Estimated by a model fitted to DFT

## monoclinic HfO2 (P21/c), C at an O site next to W substituting for Hf
estimated HSE06 results
remark: shallow levels aren't counted
(-1/-2) level measured from the valence band maximum: 4.77 eV